Approximate values from a learned model for known or invented materials (not first-principles results):

We ran ML-DFT-r2SCAN on hexagonal SnSc4N3 in P63/mmc and found that its transverse sound speed is 4.71 km/s.
We ran ML-DFT-r2SCAN on orthorhombic IrRuMnGe in Imm2 and found that its transverse sound speed is 2.83 km/s.
We ran ML-DFT-r2SCAN on monoclinic YbKP2O7 in P21/c and found that its transverse sound speed is 2.64 km/s.
We ran ML-DFT-r2SCAN on tetragonal ZnNi5Se in P4/mmm and found that its transverse sound speed is 2.94 km/s.
When Cu2Ni4SeIn3 in P-4m2 is calculated with ML-DFT-r2SCAN, the transverse sound speed is 1.83 km/s.
We ran ML-DFT-r2SCAN on monoclinic ordered Hf0.5Ti0.5Mn3Si8 in C2/m and found that its transverse sound speed is 4.91 km/s.
When hexagonal Al9Co2Dy in P6/mmm is calculated with ML-DFT-r2SCAN, the transverse sound speed is 3.70 km/s.
When monoclinic TiK2OS2 in P21/c is calculated with ML-DFT-r2SCAN, the transverse sound speed is 2.39 km/s.